Values estimated by a neural network for real and hypothetical materials.

crystal  space group  case  functional  remark  result
ScNbSe$_{4}$ homobilayer  -  -  ML-r2SCAN+rVV10  this method failed a lab check  separation energy per unit area 0.316 J/m2
non-crystalline As$_{14}$Ge$_{19}$S$_{55}$Si$_{12}$  -  -  ML-r2SCAN+D3  a learned potential made the glass  estimated E$_{gap}$ (excl. tail states) 2.11 eV
OsHf$_{2}$  #140  -  ML-r2SCAN  -  average linear thermal expansivity at room temperature 7.0 ppm/K
PdMg$_{6}$O$_{8}$  #225  -  ML-r2SCAN  -  static ε$_{r}$ 8.6
InGaAs (In fraction 0.1875)/GaAs grown on In$_{0.75}$Al$_{0.25}$As(001)  -  -  ML-HSE06 + SOC  this method failed a lab check  conduction band discontinuity ΔE$_{c}$ (positive if higher in GaAs) 0.13 eV
Mg$_{3}$Ag$_{2}$F$_{8}$  #12  -  ML-r2SCAN+rVV10  -  hole effective mass 10.2 m₀
AlZnCd$_{6}$SbTe$_{7}$  #6  -  ML-r2SCAN+rVV10  -  shear modulus 15.7 GPa
non-crystalline As$_{40}$Ga$_{11}$S$_{25}$Te$_{24}$  -  -  an ML model of a learned potential  -  density 4.44 g/cm^3
crystalline Ru$_{3}$Hf/a-HfSiO$_{4}$ stack, with 2 interfacial O atoms per nm²  -  -  ML-r2SCAN  a learned potential made the glass  work of separation W$_{sep}$ without relaxation 2.19 J/m2
BiOI monolayer/NiTe$_{2}$ interface  -  -  ML-r2SCAN+rVV10  -  ideal work of separation (unrelaxed) 0.24 J/m2
MgCdCoSiRu  P4/mbm  -  ML-r2SCAN  -  ħω_p 3.42 eV
non-crystalline In$_{0.65}$Hf$_{0.35}$O$_{1.675}$  -  -  ML-r2SCAN+rVV10  a learned potential made the glass  density 7.81 g/cm^3
Bi$_{2}$Na$_{3}$(111) surface  #15  -  ML-r2SCAN+rVV10  -  surface energy 0.38 J/m2
CaMo2O7  P21  -  ML-r2SCAN  -  bulk modulus B$_{0}$ 20.0 GPa
ZnCu$_{2}$SiTeSe$_{3}$  #8  neutral $\mathrm{V_{Cu}}$, Cu-rich  ML-r2SCAN  -  defect formation enthalpy ΔH$_{f}$ 0.00 eV
AlCoCu$_{2}$O$_{4}$  #164  $\mathrm{Cu_{Co}}$  ML-r2SCAN with HSE06 band edges  further charges may be stable  (0/-1) acceptor level above the valence band 1.35 eV